Machine-learning estimates, not calculations

ML-r2SCAN+rVV10 run on Ag(001) in contact with rutile-structured SiO2(110) (remark: this method failed a lab check: a work of adhesion's change between two substrates) finished: separation work = 0.8 J/m^2
ML-r2SCAN+rVV10 run on film of orthorhombic CaNb2O6(100) on orthorhombic AlInN2(100) [wurtzite (11-20)] finished: ideal work of separation (W_sep) = 1.1 J/m^2
ML-r2SCAN+rVV10 run on film of orthorhombic BaSiO3(001) on monoclinic SrGa4O7(100) finished: ideal work of separation (W_sep) = 1.7 J/m^2
ML-r2SCAN+rVV10 run on film of cubic YSb(100) on tetragonal ZnSnSb2(110) (remark: this method failed a lab check: work of separation) finished: ideal work of separation (W_sep) = 0.7 J/m^2
ML-r2SCAN+rVV10 run on R-3 ZnTiO3(10-14) on I4/mmm Sr3Ti2O7(001) finished: ideal work of separation (W_sep) = 1.1 J/m^2
ML-r2SCAN+rVV10 run on Im-3m Nb(100) on Pm-3m TlCl(110) (remark: this method failed a lab check: work of separation) finished: ideal work of separation (W_sep) = 1.4 J/m^2
ML-r2SCAN+rVV10 run on film of tetragonal WSi2(110) on cubic Rb2Te(111) (remark: this method failed a lab check: work of separation) finished: ideal work of separation (W_sep) = 0.6 J/m^2
ML-r2SCAN+rVV10 run on film of orthorhombic YGe3(001) on rhombohedral NaInSe2(01-12) (remark: this method failed a lab check: work of separation) finished: ideal work of separation (W_sep) = 0.7 J/m^2
ML-r2SCAN+rVV10 run on film of cubic CsF(110) on hexagonal MgMoN2(10-10) finished: ideal work of separation (W_sep) = 0.6 J/m^2
ML-r2SCAN+rVV10 run on film of orthorhombic Pd7Se4(110) on cubic Mo(110) finished: ideal work of separation (W_sep) = 3.7 J/m^2
ML-r2SCAN+rVV10 run on Pnma SrRuO3(010) on Pm-3m NdCd(110) finished: ideal work of separation (W_sep) = 3.9 J/m^2
ML-r2SCAN+rVV10 run on film of orthorhombic KO(010) on InSe(0001) [P6_3/mmc] finished: ideal work of separation (W_sep) = 0.4 J/m^2